Approximate values from a learned model for possibly hypothetical materials.

Calculations on Rb2PtO2 [Cmc21, no. 36] with ML-r2SCAN+rVV10 yield an isotopically pure average lattice thermal conductivity at 300 K (r2SCAN, BTE) of 4.6 W/mK.
Calculations on LaPt2Mg [Amm2, no. 38] with ML-r2SCAN yield an estimated E_gap of 0.00 eV.
With ML-r2SCAN, we obtain for BMo2Pt2C [P31m] a bulk modulus B_0 of 281 GPa.
With ML-r2SCAN, we obtain for the (001) surface of Ga2Bi2PbS4O4 [P-1] a surface energy σ of 0.24 J m⁻².
With ML-r2SCAN+rVV10 on a learned potential's paths, we obtain for Se_i diffusion in LaY3Se6 [P21/m, no. 11] (path: the easiest) a migration energy ΔE_m of 0.45 eV.
With ML-r2SCAN, we obtain for amorphous Sb52Ge13Te23Se12 (remark: a learned potential made the glass) a static relative permittivity of 40.3.
Calculations on a neutral Ra vacancy in RaZrSi3Te3O18 [I-4] (Ra-rich) with ML-r2SCAN yield a formation energy E_f of 11.88 eV.
Calculations on Pmn21 WTe2(001) on P-3m1 Ba5Nb4O15(0001) with ML-r2SCAN+rVV10 with HSE06 band edges (remark: this method failed a lab check) yield an n-SBH of 2.33 eV.
Calculations on La6TlCr2Te12 [Fm-3m, no. 225] with ML-r2SCAN+rVV10 yield a bulk modulus B_0 of 44.9 GPa.
With ML-r2SCAN+U, we obtain for lithium oxybromide [P63/mmc, no. 194] an estimated E_gap of 4.58 eV.
With ML-r2SCAN, we obtain for the (11-23) CaZn2O3 surface [R3m, no. 160] a valence band maximum below the vacuum level of 4.55 eV.
With ML-r2SCAN, we obtain for Sr3CoNbC4 [C2/c, no. 15] a formation energy per atom of -0.13 eV atom⁻¹.